Output of a DFT surrogate for possibly hypothetical materials:

## AcH₂(111)/cubic ZrO₂(111) interface
ML-r2SCAN+rVV10 with HSE06 band edges results
remark: this method failed a lab check
n-SBH: 0.44 eV

## tetragonal Sn (tin) [I4/mmm], Si at infinite dilution
ML-r2SCAN results
solution enthalpy referenced to the pure solute element: 1.04 eV

## BaF₂(110)/RbAlF₄(001) heterojunction
ML-r2SCAN+rVV10 with HSE06 band edges results
ΔEv (film relative to the substrate): -0.14 eV

## Ni(111)/litharge-type SnO(001) interface
ML-r2SCAN+rVV10 results
remark: this method failed a lab check
interfacial cleavage energy: 1.75 J/m2

## bilayer of Mn₂Te₃
ML-r2SCAN+rVV10 results
remark: this method failed a lab check
reversible work of separation per unit interface area: 0.468 J/m2

## monoclinic ThSbN [C2/m], (1 1 1̄) surface plane
ML-RPBE results
RPBE-calculated adsorption energy E_ads for OH: -0.91 eV

## tetragonal Al₆ZnCd₂Si₂SnP₁₂ [I4̄m2], temperature: 300
ML-r2SCAN results
average lattice thermal conductivity κL at 300 K without isotope scattering (Boltzmann transport equation, r2SCAN): 19.8 W/mK

## Ga(010)/ML GaSe junction
ML-r2SCAN+rVV10 results
unrelaxed W_sep: 0.27 J/m2

## tetragonal Hf₂WRu₅Al₂ [P4/mbm]
ML-r2SCAN results
formation energy from the elements: -0.67 eV/atom

## cubic RhTc [Pm3̄m], (1 1 1) surface plane
ML-r2SCAN results
surface energy per unit area: 2.63 J/m2

## tetragonal BaPt₂S₃ [P4₁2₁2], antisite Pt on the S sublattice (Pt_S)
ML-DD-RSH-CAM results
remark: further charges may be stable
charge-state transition level (0/-) referenced to the VBM: 1.59 eV

## trigonal CaGa₂C₂ [P3̄m1], one gallium and one calcium atom with their lattice sites swapped, charge: 0
ML-r2SCAN results
swap energy ΔE_swap for two nearby atoms: 4.55 eV

## orthorhombic AcTi₃Al₃O₁₂ [Pca2₁]
ML-r2SCAN results
effective mass of electrons: 6.6 m_e

## monoclinic Mg₃NiSb₂N₆ [P2₁], (0 0 1) surface plane
ML-r2SCAN+rVV10 results
ionization energy: 4.75 eV

## monoclinic CaMg₄V₃O₁₂ [Cc]
ML-HSE06 results
electronic dielectric constant: 3.69

## triclinic Si₁₇H₁₃F₃O₂Se [P1̄]
ML-r2SCAN+rVV10 results
estimated electronic band gap: 2.31 eV

## tetragonal La₂SnSb₄ [P4̄m2]
ML-r2SCAN+rVV10 results
formation energy from the elements: -0.85 eV/atom

## Sr₂Ge(100)/Si(100) heterojunction, coincidence cell 3
ML-r2SCAN+rVV10 with HSE06 band edges results
ΔEv (film relative to the substrate): 0.25 eV

## Ge₀.₄₃₇₅Si₀.₅₆₂₅–Ge₀.₀₃₁₂₅Si₀.₉₆₈₇₅ heterointerface, (110) orientation, at the in-plane lattice constant of Si₀.₅Ge₀.₅
ML-HSE06 + SOC results
remark: this method failed a lab check
ΔEc (second layer relative to the first layer): -0.25 eV

## YS deposited on CdTe(110)
ML-r2SCAN results
areal energy density of the interface: -0.03 J/m2

## V(110)/Sr-terminated orthorhombic perovskite-type SrZrO₃(101) interface
ML-r2SCAN+rVV10 with HSE06 band edges results
n-SBH: 0.79 eV

## orthorhombic Pb₂ClInS₅ [Cmc2₁]
ML-r2SCAN+rVV10 results
valence-band hole effective mass: 1.26 m_e

## orthorhombic EuAg₂SnS₄ [I222], substitutional Sb impurity at the Sn site (Sb_Sn)
ML-HSE06 results
remark: further charges may be stable
charge-state transition level (+/0) referenced to the VBM: 0.44 eV

## LaCu₂ deposited on AlN(101̄0)
ML-r2SCAN with HSE06 band edges results
remark: this method failed a lab check
n-SBH: 2.75 eV